Machine-learning estimates for real and hypothetical materials (not first-principles results)

ML-r²SCAN run on orthorhombic Sr4RuO5 (Immm, #71) finished: magnetic moment per atom = 0.000 μB/atom
ML-r2SCAN shifted to the HSE06 gap run on cubic Na8Al6Si6O25 (P23, #195) finished: direct absorption onset at α = 10 μm⁻¹ = 7.84 eV
ML-r2SCAN+rVV10 run on Li28Cr3BiTe6Se2 (R3) finished: estimated Eg (direct) = 0.66 eV
ML-r2SCAN+rVV10 run on amorphous Al21.6Ge10.2In6.1O62 (remark: a learned potential made the glass) finished: average cation coordination number = 4.77